| crystal | functional | remark | result |
|---|---|---|---|
| glassy Y0.34Sr0.28Mg0.22Si0.16O1.33 | ML-r2SCAN | a learned potential made the glass | estimated gap with tail states 3.87 eV |
| glassy Ga0.06Ge0.09As0.38Te0.05S0.42 | ML-HSE06 | a learned potential made the glass | estimated gap without tail states 2.13 eV |
| glassy Ga0.2Ge0.29S0.51 | ML-HSE06 | a learned potential made the glass | estimated gap without tail states 2.27 eV |
| glassy Si0.12As0.35Sb0.53 | ML-HSE06 | a learned potential made the glass | estimated gap without tail states 1.35 eV |
| amorphous Ge25Si7Ga68 | ML-r2SCAN+D3 | a learned potential made the glass | estimated gap without tail states 1.62 eV |
| amorphous Si64Al23Ti13 oxide | ML-r2SCAN | a learned potential made the glass | estimated gap with tail states 3.20 eV |
| glassy Si0.85Sc0.15O1.93 | ML-HSE06 | a learned potential made the glass | estimated gap with tail states 5.90 eV |
| glassy Mg0.47Al0.23Ti0.17Si0.13O1.42 | ML-r2SCAN | a learned potential made the glass | estimated gap with tail states 3.43 eV |
| glassy Ge0.38Sb0.12Te0.15Se0.35 | ML-HSE06 | a learned potential made the glass | estimated gap without tail states 1.53 eV |
| glassy aluminum silicon yttrium oxynitride (Si/(Al+Si+Y) = 0.37, Y/(Al+Si+Y) = 0.1, N/(N+O) = 0.3) | ML-HSE06 | a learned potential made the glass | estimated gap with tail states 4.37 eV |
| glassy silicon titanium oxynitride (Ti/(Si+Ti) = 0.04, N/(N+O) = 0.28) | ML-r2SCAN | a learned potential made the glass | estimated gap with tail states 2.36 eV |
| amorphous As34Si10Sb34Te22 | ML-HSE06 | a learned potential made the glass | estimated gap without tail states 1.33 eV |
| glassy lanthanum silicon oxynitride (Si/(La+Si) = 0.4, N/(N+O) = 0.39) | ML-HSE06 | a learned potential made the glass | estimated gap with tail states 3.79 eV |
| glassy Ge0.53Te0.07Se0.4 | ML-HSE06 | a learned potential made the glass | estimated gap without tail states 1.61 eV |
| glassy Al0.09As0.4Te0.32Se0.19 | ML-r2SCAN+D3 | a learned potential made the glass | estimated gap without tail states 1.24 eV |
| glassy Ge0.28Te0.28Se0.44 | ML-HSE06 | a learned potential made the glass | estimated gap without tail states 1.77 eV |